Throughout this document, values are a machine-learned model's estimates of what the named functional would produce, not calculations or measurements. Some random noise has been added.

At the surrogate r2SCAN+rVV10 level, the relaxed work of adhesion for the V(110)-on-paratellurite-type TeO2(101) interface carrying an amount of O equivalent to 0.14 ML (remark: this method failed a lab check: a work of adhesion's change between two substrates) is 4.3 J/m2.
Surrogate r2SCAN puts the segregation energy (dopant energy at the best interface site minus that inside the semiconductor) for the Al interstitial at the interface of Si(110) with an overlayer of Hf5Ge3 (remark: an idealized interface) at -2.95 eV.
The value we adopt for the surrogate HSE06 pair binding energy of one Pd atom in an interstitial position and one Li atom in place of a host Ge atom side by side in SiGe (remark: all defects neutral) is 3.59 eV.
Result for the S interstitial attached to a dopant-vacancy complex of composition Ge4V in silicon (remark: all defects neutral), surrogate HSE06 level, interstitial trapping energy: about 4.3 eV.
Surrogate HSE06 | Cl on a host lattice site in the first coordination shell of Pt occupying one Ge site in Ge (Fd-3m) | defect binding energy (pair and separate parts all uncharged, positive means bound) | 1.47 eV
Within surrogate HSE06, the neutral-pair binding energy (positive when the pair is more stable than its separate neutral parts) for one B atom in an interstitial position next to the Pt_In substitutional defect in InGaZnO4 comes to 1.1 eV.
For an interstitial Al atom attached to a complex of one vacancy and three S on adjoining lattice sites in Si, the surrogate HSE06 sequential binding energy (energy with which the preformed neutral cluster holds one further neutral interstitial) is 2.9 eV.
Within surrogate r2SCAN+rVV10, the relaxed separation work for the Ru(0001)/X2 oxyorthosilicate-type Y2SiO5(-111) interface after the addition of Cl impurities at 4.0e14 cm⁻² (remark: this method failed a lab check: a work of adhesion's change between two substrates) comes to 0.9 J/m2.
For reference, the surrogate r2SCAN interface segregation energy for an extra Ni atom between lattice sites at the interface between Ni2Si (Co2Si type) and Ge(110) (remark: an idealized interface) is -1.8 eV.
Q: What is the surrogate HSE06 complex binding energy (sum of the two neutral formation energies minus that of the neutral pair) for the nearest-neighbour configuration of substitutional Li on the W site and a vacant S site in WS2 (P63/mmc)? A: about 1.50 eV.
According to surrogate HSE06, the binding energy (neutral pair relative to its separate neutral parts, positive if bound) for the 1NN complex of a vacancy left by a missing S atom with Hf substituting for W in WS2 (P63/mmc) equals 0.5 eV.
